Estimates from a network trained on simulations for materials that may not exist (not simulated directly)

[ML-HSE06] orthorhombic RaTa2O6 in Pbam: estimated band gap = 4.54 eV
[ML-r2SCAN+D4] monoclinic Sc4Hf3O12 in Pc: bulk modulus = 194 GPa
[ML-r2SCAN+rVV10 with HSE06 band edges] Mg2Ge (110) [Fm-3m]/GdTaO4 (001) [P2/c] (remark: 4f levels left out): valence offset (film less substrate) = 4.83 eV
[ML-r2SCAN and r2SCAN+rVV10] triclinic BaSiSn2GeS6 in P-1: electronic permittivity = 6.85
[ML-r2SCAN, quasi-harmonic to first order] ScCrB2P2Ru2 in Pnma: mean linear thermal expansion at 300 K by r2SCAN = 7.2 10⁻⁶/K
[ML-r2SCAN+U] orthorhombic Cu(NO3)2 in Cmc2_1: bulk modulus = 19.3 GPa
[ML-r2SCAN] YZnAsO in R-3m, Y and Zn on each other's sites, charge: 0: energy to exchange two nearby atoms = 4.29 eV
[ML-r2SCAN] tetragonal Ag4Ga in I4/m: plasma frequency = 7.94 eV
[ML-HSE06 on a learned potential's paths] cubic Sn8Te7S in F-43m, tin vacancy (Vac_Sn) diffusion, ion charge: 2, path: the easiest: migration barrier = 1.08 eV
[ML-r2SCAN] rhombohedral Sm4Ir3Sb in R-3m: plasma frequency = 3.31 eV
[ML-r2SCAN+rVV10] monoclinic Bi2WO5Cl2 in P2/c: bulk modulus = 57 GPa
[ML-r2SCAN+rVV10 with HSE06 band edges] IrPS in P213, Y on Ir's site (remark: further charges may be stable): transition level above valence band (+1/0) = 0.36 eV
[ML-r2SCAN+rVV10 with HSE06 band edges] P63/mmc InGaO3(10-10) on Pnma Ba2Si(100): valence offset (film less substrate) = -3.37 eV
[ML-r2SCAN+rVV10 with HSE06 band edges] P-3m1 MgI2(0001) on F-43m TiNiSn(100): valence offset (film less substrate) = -3.04 eV
[ML-r2SCAN+rVV10] Li2NbTl7Se5S2 in Imm2: hole mass = 0.76 m_e
[ML-r2SCAN+rVV10] interface between Ir (111) and SrO-terminated cubic perovskite-type SrTiO3 (001) (remark: this method failed a lab check): work of separation = 0.90 J/m²
[ML-r2SCAN+U] Sm4Ni3P8 in I4/mmm, neutral Ni vacancy, Ni-rich: formation energy = 1.53 eV
[an ML model of a dielectric-dependent hybrid+SOC] PbZrxTi1−xO3 (x = 0.75)/BiGaO3 heterostructure, strained to GdScO3 (001) (remark: this method failed a lab check): electron barrier from the first layer into the second = -0.04 eV
[ML-r2SCAN+rVV10] film of La4Ti3O12 (0001) [R-3] on GaP (100) [F-43m] (remark: this method failed a lab check): work of separation = 1.21 J/m²
[ML-r2SCAN with HSE06 band edges] InAs (001)/BeCu interface (remark: this method failed a lab check): electron barrier = -0.41 eV
[ML-HSE06+SOC] ZnS1−xSex (x = 0.9375)/Al0.5Ga0.5As0.5625Sb0.4375 heterostructure, strained to InP (001) (remark: this method failed a lab check): electron barrier from the first layer into the second = 0.46 eV
[an ML model of a learned potential] amorphous Si86Y14 oxynitride with 26% N: density = 2.89 g/cm³
[ML-r2SCAN] cubic AuIn4 in Im-3m: plasma frequency = 7.69 eV
[ML-r2SCAN+rVV10 with HSE06 band edges] film of RuO2 (101) [P4_2/mnm] on MgCN2 (01-12) [R-3m] (remark: this method failed a lab check): electron barrier = 3.49 eV
[ML-r2SCAN] monoclinic In2Au5 in Pm, (001)-oriented surface: work function = 4.59 eV
[ML-r2SCAN+rVV10] orthorhombic Zn2SbP in P2_12_12_1, (101)-oriented surface: surface energy = 0.67 J/m2
[ML-r2SCAN] orthorhombic CsMnBr3 in Pnma, (001)-oriented surface: surface energy = 0.17 J/m2
[ML-r2SCAN] Ti3Cu4 on AlGaN2(000-1): interface energy = -0.40 J/m²
[ML-r2SCAN+rVV10] amorphous silicon magnesium oxynitride (Si0.91Mg0.09O0.347N1.042) (remark: a learned potential made the glass): formation energy = -1.49 eV/atom
[ML-r2SCAN] rhombohedral SrCaO2 in R-3m: static dielectric constant = 15.8
[ML-r2SCAN+rVV10] monolayer α-In2Se3 (tetrahedral In down) in contact with In (101): unrelaxed work of separation = 0.32 J/m²
[ML-r2SCAN with HSE06 band edges] orthorhombic InGa2Se4 in Imm2, selenium vacancy defect (remark: further charges may be stable): transition level above valence band (+1/0) = 0.78 eV